ML-r2SCAN+U gives Fe and As on each other's sites in FeAsO4 (space group C2/m) (charge: 0) a formation energy of a pair of neighbouring anti-site defects of 1.6 eV.

ML-r²SCAN gives Rh and Ag on each other's sites in AgRhAs (space group P4/nmm) (charge: 0) a formation energy of a pair of neighbouring anti-site defects of 1.3 eV.

ML-r²SCAN predicts that Ru and Y on each other's sites in 6H-Ba3YRu2O9 (charge: 0) has a formation energy of a pair of neighbouring anti-site defects of 2.5 eV.

ML-r²SCAN gives Yb and Ta on each other's sites in YbTaO4 (space group P63) (charge: 0) a formation energy of a pair of neighbouring anti-site defects of 2.0 eV.

ML-r2SCAN+rVV10 predicts that Al and In on each other's sites in ordered In0.75Al0.25P (space group P-43m) (charge: 0) has a formation energy of a pair of neighbouring anti-site defects of -0.1 eV.

ML-r²SCAN gives Pt and Ca on each other's sites in Pt3Ca (space group Pm-3m) (charge: 0) a formation energy of a pair of neighbouring anti-site defects of 2.4 eV.

ML-r²SCAN predicts that Mg and Zn on each other's sites in MgCu2Zn (space group Fm-3m) (charge: 0) has a formation energy of a pair of neighbouring anti-site defects of 0.2 eV.

ML-r²SCAN gives Rh and Ca on each other's sites in CaRhB4 (space group Cmmm) (charge: 0) a formation energy of a pair of neighbouring anti-site defects of 4.4 eV.